Machine-learning estimates, not calculations

| formula | system | functional | remark | +2/0 thermodynamic level (from VBM) [eV] |
|---|---|---|---|---|
| monoclinic HfO2 | Be at an interstitial site in the first coordination shell of the Be-on-Hf substitution | ML-HSE06 | shallow levels aren't counted | 0.78 |